Surrogate-model predictions

surrogate r²SCAN+rVV10 gives TaMoN(001) grown on RbSmS₂(101̄1) (remark: this method failed a lab check: work of separation) a work of interfacial separation of 0.68 J m-2.
surrogate r²SCAN+rVV10 predicts that Sb₂Se₃(101) grown on KHoS₂(101̄4) has a work of interfacial separation of 0.35 J m-2.
surrogate r²SCAN+rVV10 gives La₄Ti₃O₁₂(0001) grown on SrCaSi(001) a work of interfacial separation of 1.07 J m-2.
surrogate r²SCAN+rVV10 gives Ru(101̄0) grown on Cs₂HgO₂(101) (remark: this method failed a lab check: work of separation) a work of interfacial separation of 1.5 J m-2.
surrogate r²SCAN+rVV10 predicts that Zr₃Ge(100) grown on Ru₂Si(010) has a work of interfacial separation of 4.09 J m-2.
surrogate r²SCAN+rVV10 predicts that Mg(0001) on IrO2(110) (rutile structure) (remark: this method has passed no lab check, and failed one on pairs that react) has a work of separation (WoS) of 3.58 J m-2.
surrogate r²SCAN+rVV10 gives the Ta(110)/scheelite-structured PbWO₄(101) interface (remark: this method failed a lab check: a work of adhesion's change between two substrates) a work of separation (WoS) of 1.15 J m-2.
surrogate r²SCAN+rVV10 gives TiN(100) grown on Mo₃Al₂C(100) a work of interfacial separation of 3.01 J m-2.
surrogate r²SCAN+rVV10 predicts that P42/mnm TiO2(110) on Pnnm RuAs2(101) has a work of interfacial separation of 0.98 J m-2.
surrogate r²SCAN+rVV10 gives TiRe(110) grown on β-W(110) a work of interfacial separation of 5.73 J m-2.
surrogate r²SCAN+rVV10 predicts that PrHg(110) grown on CoPt(001) has a work of interfacial separation of 3.56 J m-2.
surrogate r²SCAN+rVV10 gives HoTl(110) grown on PbSb₂O₆(112̄0) (remark: this method failed a lab check: work of separation) a work of interfacial separation of 3.53 J m-2.
surrogate r²SCAN+rVV10 gives SrMg₂N₂(0001) grown on RbTbSe₂(0001) a work of interfacial separation of 0.24 J m-2.
surrogate r²SCAN+rVV10 predicts that Ir₃Si(001) grown on bcc W(110) has a work of interfacial separation of 6.68 J m-2.
surrogate r²SCAN+rVV10 gives Cs₂ZrCl₆(111) grown on hexagonal BN(0001) a work of interfacial separation of 0.27 J m-2.
surrogate r²SCAN+rVV10 gives the Sr(111)/Al-ended 211 MAX-structured Nb₂AlC(0001) interface (remark: this method has passed no lab check, and failed one on pairs that react) a work of separation (WoS) of 1.72 J m-2.
surrogate r²SCAN+rVV10 predicts that hexagonal MoTe₂(0001) grown on KCuO₂(110) has a work of interfacial separation of 0.24 J m-2.
surrogate r²SCAN+rVV10 predicts that Pnma ZrGe(010) on P-421m AgYTe2(001) (remark: this method failed a lab check: work of separation) has a work of interfacial separation of 0.95 J m-2.
surrogate r²SCAN+rVV10 predicts that P21/c PrCuS2(001) on Pca21 ZrO2(110) has a work of interfacial separation of 1.09 J m-2.
surrogate r²SCAN+rVV10 gives Hf₃Al₃C₅(0001) grown on hexagonal CdSe(0001)B (remark: this method failed a lab check: work of separation) a work of interfacial separation of 1.98 J m-2.
surrogate r²SCAN+rVV10 gives Nb₃Au(111) grown on K(111) a work of interfacial separation of 1.12 J m-2.
surrogate r²SCAN+rVV10 predicts that Ta₂C(101̄0) grown on RbO(011) (remark: this method failed a lab check: work of separation) has a work of interfacial separation of 2.37 J m-2.
surrogate r²SCAN+rVV10 gives Pd₃Sn(111) grown on K₂O(111) (remark: this method failed a lab check: work of separation) a work of interfacial separation of 0.59 J m-2.
surrogate r²SCAN+rVV10 gives TmAu(111) grown on MoSi₂(101) a work of interfacial separation of 3.1 J m-2.
surrogate r²SCAN+rVV10 predicts that TbZn(110) grown on RbDyO₂(0001) (remark: this method failed a lab check: work of separation) has a work of interfacial separation of 0.33 J m-2.
surrogate r²SCAN+rVV10 predicts that P63/mmc Co(10-10) on Cmc21 HfGeTe4(010) (remark: this method failed a lab check: work of separation) has a work of interfacial separation of 1.19 J m-2.
surrogate r²SCAN+rVV10 gives Pnma ZrGe(010) on Im-3m K(100) a work of interfacial separation of 0.88 J m-2.
surrogate r²SCAN+rVV10 gives the Be(0001)/rock salt-structured VN(110) interface (remark: this method has passed no lab check, and failed one on pairs that react) a work of separation (WoS) of 3.07 J m-2.
surrogate r²SCAN+rVV10 gives I-42m V3S(101) on C2/m CoGe(100) a work of interfacial separation of 3.3 J m-2.
surrogate r²SCAN+rVV10 predicts that AuZn(110) grown on δ-NbN(100) has a work of interfacial separation of 1.66 J m-2.
surrogate r²SCAN+rVV10 predicts that K(110) on PbWO4(101) (scheelite structure) (remark: this method failed a lab check: a work of adhesion's change between two substrates) has a work of separation (WoS) of 0.76 J m-2.
surrogate r²SCAN+rVV10 gives Nb₃Sn(110) grown on Pd(100) a work of interfacial separation of 5.12 J m-2.